A fitted model's guesses for real and hypothetical materials

We ran ML-r2SCAN on AlOs4SbTi2 (P4/mmm) (T = 300 K) and found that its isotopically pure lattice thermal conductivity is 29.3 W/(m K).